Estimated by a model fitted to DFT

With ML-r2SCAN+rVV10, we obtain for Cmce Bi2TeO6(010) on Pnnm InS(100) a work of separation of 0.52 J m⁻².
Calculations on La(001) on ZrO2(100) (polar orthorhombic hafnia structure) with ML-r2SCAN+rVV10 (remark: this method failed a lab check: a work of adhesion's change between two substrates) yield a work of separation of 1.8 J m⁻².
Calculations on Cu(111) [Fm-3m]/Co2MnSi(110) [Fm-3m] with ML-r2SCAN+rVV10 yield a work of separation of 3.46 J m⁻².
Calculations on Bi2TeO6(010) [Cmce]/NaErS2(10-14) [R-3m] with ML-r2SCAN+rVV10 yield a work of separation of 1.24 J m⁻².
Calculations on Na(110) on AlN(11−20) (wurtzite structure) with ML-r2SCAN+rVV10 (remark: this method failed its lab check) yield a work of separation of 0.82 J m⁻².
With ML-r2SCAN+rVV10, we obtain for Rh(111) on top of RhSi(110) (remark: this method has passed no lab check, and failed one on pairs that react) a work of separation of 4.02 J m⁻².
With ML-r2SCAN+rVV10, we obtain for BaCu2Se2(100) [Pnma]/In2Ge2O7(110) [C2/m] a work of separation of 1.17 J m⁻².
With ML-r2SCAN+rVV10, we obtain for TiN(001) on top of TaSi2(11−21) (remark: this method has passed no lab check, and failed one on pairs that react) a work of separation of 2.38 J m⁻².
With ML-r2SCAN+rVV10, we obtain for Ba3As2O8(01-12) [R-3m]/LaScO3(001) [Pnma] a work of separation of 1.39 J m⁻².
Calculations on Zr(0001) on top of WB(112) with ML-r2SCAN+rVV10 (remark: this method has passed no lab check, and failed one on pairs that react) yield a work of separation of 4.57 J m⁻².
With ML-r2SCAN+rVV10, we obtain for P63/mmc WS2(0001) on Pnma BaCO3(001) a work of separation of 0.28 J m⁻².
With ML-r2SCAN+rVV10, we obtain for Pd13Te3(100) [Fd-3m]/MgO(100) [Fm-3m] (remark: this method failed a lab check: work of separation) a work of separation of 0.96 J m⁻².
With ML-r2SCAN+rVV10, we obtain for Ta2C(0001) [P-3m1]/TiGa3(112) [I4/mmm] a work of separation of 4.13 J m⁻².
Calculations on Fm-3m TbN(100) on P-3m1 MgBe2N2(0001) with ML-r2SCAN+rVV10 yield a work of separation of 1.13 J m⁻².
Calculations on CuTe(001) [Pmmn]/V3B4(001) [Immm] with ML-r2SCAN+rVV10 yield a work of separation of 2.07 J m⁻².
Calculations on LiGa(110) [Fd-3m]/RuGa2(010) [Fddd] with ML-r2SCAN+rVV10 (remark: this method failed a lab check: work of separation) yield a work of separation of 2.12 J m⁻².